Learned estimates of DFT results for materials that may not exist.

ML-r2SCAN meta-GGA run on RuZn6 (Cmcm) finished: imaginary permittivity ε″ at 633 nm = 18.5
ML-r2SCAN meta-GGA run on SnRh4Sb12 (Im-3, no. 204) finished: color coordinate L* = 80.4
ML-r2SCAN+U run on MnBi2RuW4O18 (Fmmm), at 300 K finished: volumetric heat capacity at constant volume = 2.54 MJ/(m³ K)
ML-r2SCAN+rVV10 run on Nb3Sb4Te3 (Im-3m, no. 229) finished: magnetic moment per atom = 0.001 μ_B/atom